# Values estimated by a neural network (not first-principles results)

formula  space group  case  method  remark  result
orthorhombic MgScO4B  #26  -  ML-r2SCAN  -  effective mass of electrons 2.07 m_0
cadmium(0001)/magnesium aluminate (001)  -  -  ML-r2SCAN+rVV10  this method failed a lab check  W_sep 0.47 J/m^2
melt-quenched amorphous Al13C60N8H19 (2.214 g/cc)  -  -  ML-r2SCAN+rVV10  a learned potential made the glass  formation energy 0.06 eV/atom
triclinic TeO (tellurium monoxide)  #1  -  ML-r2SCAN+rVV10  -  bulk modulus B 26.4 GPa
Ti3Ga/gallium nitride (0001) metal-semiconductor junction  -  -  ML-r2SCAN with HSE06 band edges  this method failed a lab check  φBn 0.78 eV
PbZr0.75Ge0.25O3/K0.5Na0.5Ta0.5Nb0.5O3 on Y0.5Bi0.5Sc0.25Lu0.75O3(001)  -  -  an ML model of a dielectric-dependent hybrid+SOC  this method failed a lab check  valence-band offset (PbZr0.75Ge0.25O3 minus K0.5Na0.5Ta0.5Nb0.5O3) 0.65 eV
melt-quenched amorphous (SiO2)0.639(Y2O3)0.218(B2O3)0.143  -  -  ML-r2SCAN+rVV10  a learned potential made the glass  density (d) 3.32 g/cm3
ErPt2 on InGaP2(110)  -  -  ML-r2SCAN with HSE06 band edges  this method failed a lab check; 4f levels left out  φBn 0.77 eV
BaMg2Bi2  P-3m1  V on Bi's site  ML-HSE06  further charges may be stable  (+1/0) CTL above the VBM 0.01 eV
cubic HfC (hafnium carbide)  #225  -  ML-LDA  -  bulk modulus B 267 GPa
rhombohedral In6Ce3Rb2Cs4O18  #148  -  ML-r2SCAN  -  hole mass 4.4 m_0
monoclinic Cs2Sb4S7(001)  #15  -  ML-r2SCAN+rVV10  -  ionization potential (IP) 4.89 eV
RuPS  P21/c  interstitial H  ML-r2SCAN with HSE06 band edges  further charges may be stable  (+1/0) CTL above the VBM 0.91 eV
thallium(0001)/magnesium oxide (110)  -  -  ML-r2SCAN+rVV10 with HSE06 band edges  -  φBn 3.07 eV
tungsten ditelluride (001) (Pmn2_1) deposited on cesium hydride (100) (Fm-3m)  -  -  ML-r2SCAN+rVV10  this method failed a lab check  W_sep 0.24 J/m^2
film of crystalline MoAlN2 on amorphous hafnium oxide, with 2 O/nm² at the interface  -  -  ML-r2SCAN  a learned potential made the glass  unrelaxed interfacial separation energy per unit area 3.94 J/m^2